Output of a DFT surrogate for real and hypothetical materials (not simulated directly)

- In₅O₃N₃ (Pmm2, #25): ML-r2SCAN (remark: without LO-TO splitting) highest phonon wavenumber at q = 0 (without LO–TO splitting) 674 cm^-1
- Sr5Ir4P4Br2F4 (I4mm): ML-r2SCAN+rVV10 bulk modulus B 74 GPa
- HfRu on AlGaN2(10-10): ML-r2SCAN with HSE06 band edges (remark: this method failed a lab check) electron injection barrier 1.44 eV
- Ti₄Au₂Ga₅ (P2/m, #10): ML-r2SCAN predicted E_gap 0.00 eV
- Y4In5S13 (Pbam), (010) surface: ML-r2SCAN work function 4.63 eV
- Re(0001) on top of NaTaO₃(120): ML-r2SCAN+rVV10 with HSE06 band edges electron injection barrier 0.34 eV
- amorphous Mg42Al33Si25 oxide: ML-r2SCAN (remark: a learned potential made the glass) formation energy per atom -2.99 eV atom⁻¹
- SbN₂Se₂ (P1̄, #2), neutral nitrogen monovacancy (V_N), N-rich: ML-r2SCAN defect formation energy 1.37 eV
- Fr₂PdPo₂ (Immm, #71): ML-r2SCAN+rVV10 hole effective mass 0.61 m₀
- KCdAlP2 (P2/m), at 300 K: ML-r2SCAN monoisotopic lattice thermal conductivity 3.09 W m⁻¹ K⁻¹
- rhombohedral NdAlO₃(011̄2)/orthorhombic CsPbBr₃(010) interface: ML-r2SCAN+rVV10 (remark: this method failed a lab check) work of separation per unit area 1.24 J/m²
- LiB3H8 (Pmn21): ML-r2SCAN+rVV10 CBM effective mass 1.20 m₀
- La(001) on top of LaScO₃(001): ML-r2SCAN+rVV10 with HSE06 band edges electron injection barrier 1.30 eV
- P₄O₆ (F4̄3m, #216): ML-HSE06 predicted E_gap 5.12 eV
- In0.1875Ga0.8125Sb/InP on InAs(001): ML-HSE06+SOC (remark: this method failed a lab check) CBO (InP − In₀.₁₈₇₅Ga₀.₈₁₂₅Sb) -0.36 eV
- Ag₂ZnSiS₄ (I4̄, #82), gallium-for-silicon substitution (Ga_Si): ML-r2SCAN with HSE06 band edges (remark: further charges may be stable) acceptor level (0/−1) above E_v 0.31 eV